- (101)-oriented Tm4Zn3Se6S3 surface (space group P222): an ML model of the study of adsorption in HSE06+D4 (starting from r2SCAN's structures) adsorption energy ΔE_H calculated with HSE06+D4 0.4 eV
- (TeO2)0.9(MgO)0.1 glass: ML-r2SCAN (remark: a learned potential made the glass) εs 22
- (Al2O3)0.342(SrO)0.282(TiO2)0.215(SiO2)0.161 glass: an ML model of a learned potential dens. 3.3 g/cm^3
- CaScSi4N7 (space group P6_3mc): ML-r2SCAN (remark: without LO-TO splitting) highest-frequency Γ mode without LO–TO splitting 1076 cm⁻¹
- SrHfO3 (010)/La2Sn2O7 (100) junction: ML-r2SCAN+rVV10 (remark: this method failed a lab check) separation work 2.3 J/m^2
- P-6m2 WN(0001) on I41/a SrAu2O4(100): ML-r2SCAN+rVV10 (remark: this method failed a lab check) separation work 5.7 J/m^2
- B0.51Al0.35Si0.14O0.87N0.47 glass: ML-r2SCAN with HSE06's shift (remark: a learned potential made the glass; this method failed a lab check) predicted E_Tauc 5.3 eV
- Zr7Sn16TcO48 (space group P-31m): ML-r2SCAN αV/3 at 300 K 4 ×10⁻⁶ K⁻¹
- Hg6TeSe5 (space group P3m1): ML-HSE06 predicted band gap Eg 0.0 eV
- In7ScSb8 (space group F-43m), interstitial In, in the growth that favours it most: ML-r2SCAN+rVV10 with HSE06 band edges (remark: further charges may be stable) formation energy ΔEf with the Fermi level at the center of the bandgap 1.2 eV
- Ca11AgAs5Se5S2 (space group P2_1/c): ML-r2SCAN E_form -1.8 eV/atom
- SiGe (001)/Hf3Ge2 interface: ML-r2SCAN with HSE06 band edges (remark: this method failed a lab check) n-type Schottky barrier 0.5 eV
- La0.74In0.19B0.07O0.66N0.56 glass: ML-r2SCAN with HSE06's shift (remark: a learned potential made the glass; this method failed a lab check) predicted E_Tauc 2.6 eV
- Sr2Ti2Ta3In4Sb5S2 (space group I-4m2): ML-r2SCAN E_form -0.7 eV/atom
- Ti2O3 (11-20)/CaF2 (110) junction: ML-r2SCAN+rVV10 (remark: this method failed a lab check) separation work 1.1 J/m^2
- Na (110)/Bi2GeO5 (100) junction, fit 2: ML-r2SCAN+rVV10 (remark: this method failed a lab check) separation work 1.4 J/m^2